Values estimated by a neural network for real and hypothetical materials

Crystal	Theory	Remark	n-type Schottky barrier [eV]
Ti₃B₄(001) (Immm)/HfPdSn(110) (F-43m)	ML-r2SCAN+rVV10 with HSE06 band edges	this method failed a lab check	0.26
Sm(0001) (P6₃/mmc)/HfPdSn(110) (F-43m)	ML-r2SCAN+rVV10 with HSE06 band edges	this method failed a lab check; 4f levels left out	0.23
Nb₅Si₃(110) (I4/mcm)/MgB₄(100) (Pnma)	ML-r2SCAN+rVV10 with HSE06 band edges	this method failed a lab check	0.90
FeCo(110) (Pm-3m)/RbTmO₂(10-14) (R-3m), coincidence cell 3	ML-r2SCAN+rVV10 with HSE06 band edges	this method failed a lab check; 4f levels left out	2.06
Fm-3m Ag(100) on Fmmm Rb2P3(011)	ML-r2SCAN+rVV10 with HSE06 band edges	this method failed a lab check	0.75
P6/mmm NbB2(10-11) on R-3m RbTbS2(10-14)	ML-r2SCAN+rVV10 with HSE06 band edges	this method failed a lab check; 4f levels left out	0.86
Fm-3m NiSi2(110) on Cmc21 ZrGeTe4(010)	ML-r2SCAN+rVV10 with HSE06 band edges	this method failed a lab check	0.41
V₃B₄(001) (Immm)/MgSb₂O₆(100) (P4₂/mnm)	ML-r2SCAN+rVV10 with HSE06 band edges	this method failed a lab check	-0.27
TiO(20-1) (C2/m)/CaF₂(111) (Fm-3m), coincidence cell 2	ML-r2SCAN+rVV10 with HSE06 band edges	this method failed a lab check	1.66
MoP₂(111) (Cmc2₁)/AlGaN₂(100) (Pmc2₁) [wurtzite (11-20)]	ML-r2SCAN+rVV10 with HSE06 band edges	this method failed a lab check	1.56
Ho(10-10) (P6₃/mmc)/BaCO₃(001) (Pnma), coincidence cell 2	ML-r2SCAN+rVV10 with HSE06 band edges	this method failed a lab check; 4f levels left out	0.78
Pm-3m YPt3(110) on R-3 In6WSe12(11-20)	ML-r2SCAN+rVV10 with HSE06 band edges	this method failed a lab check	0.04
NbPd₃(001) (I4/mmm)/K₂O(111) (Fm-3m)	ML-r2SCAN+rVV10 with HSE06 band edges	this method failed a lab check	2.48
Co₂Si(101) (Pnma)/SrMg₂Bi₂(10-11) (P-3m1)	ML-r2SCAN+rVV10 with HSE06 band edges	this method failed a lab check	0.44
Ni(100) (Fm-3m)/Y₂GeO₅(20-1) (C2/c)	ML-r2SCAN+rVV10 with HSE06 band edges	this method failed a lab check	1.93
PtIn₂(111) (Fm-3m)/As₂Te₃(100) (C2/m)	ML-r2SCAN+rVV10 with HSE06 band edges	this method failed a lab check	0.17